Values estimated by a neural network for materials that may not exist (not first-principles results)

ML-r2SCAN+rVV10 with HSE06 band edges run on TeO2(110) covered by SrGd2O4(100) (remark: 4f levels left out) finished: valence offset (film less substrate) = 0.17 eV
ML-r2SCAN+rVV10 with HSE06 band edges run on Mg2NF(100) covered by TeO3(0001) finished: valence offset (film less substrate) = -2.05 eV
ML-r2SCAN+rVV10 with HSE06 band edges run on Ge(110) covered by CaSnF6(01-12), fit 3 finished: valence offset (film less substrate) = -6.88 eV
ML-r2SCAN+rVV10 with HSE06 band edges run on CuGaSe2(101) covered by TaRuSb(110) finished: valence offset (film less substrate) = 0.32 eV
ML-r2SCAN+rVV10 with HSE06 band edges run on TiO2(100) [P4_2/mnm] covered by BiS2(10-1) finished: valence offset (film less substrate) = 2.26 eV
ML-r2SCAN+rVV10 with HSE06 band edges run on SrBi2Ta2O9(100) covered by Mg3P2O8(011) finished: valence offset (film less substrate) = -0.32 eV
ML-r2SCAN+rVV10 with HSE06 band edges run on RbHoO2(10-14) covered by Nb2O5(100), fit 3 (remark: 4f levels left out) finished: valence offset (film less substrate) = -1.03 eV
ML-r2SCAN+rVV10 with HSE06 band edges run on TaON(100) covered by rhombohedral LaAlO3(11-20) finished: valence offset (film less substrate) = -1.10 eV
ML-r2SCAN+rVV10 with HSE06 band edges run on As2Te3(001) covered by HfSe2(0001) finished: valence offset (film less substrate) = -0.73 eV
ML-r2SCAN+rVV10 with HSE06 band edges run on TmNiSb(110) covered by InGaP2(100) [zincblende (110)] (remark: 4f levels left out) finished: valence offset (film less substrate) = -0.75 eV
ML-r2SCAN+rVV10 with HSE06 band edges run on Fm-3m LiCl(100) on I4/mmm Bi2O2Se(101) finished: valence offset (film less substrate) = -2.33 eV
ML-r2SCAN+rVV10 with HSE06 band edges run on cubic ZnS(110) covered by Ca4As2O(103), fit 2 finished: valence offset (film less substrate) = 1.92 eV
ML-r2SCAN+rVV10 with HSE06 band edges run on NaInS2(10-11) covered by cubic ZnS(110) finished: valence offset (film less substrate) = 0.34 eV
ML-r2SCAN+rVV10 with HSE06 band edges run on Na2S(111) covered by Ca2V2O7(101) finished: valence offset (film less substrate) = -2.30 eV
ML-r2SCAN+rVV10 with HSE06 band edges run on SrTiO3(100) covered by BaSnO3(100) finished: valence offset (film less substrate) = -0.50 eV
ML-r2SCAN+rVV10 with HSE06 band edges run on Pnma Ca2Ge(100) on F-43m BAs(110) finished: valence offset (film less substrate) = 0.65 eV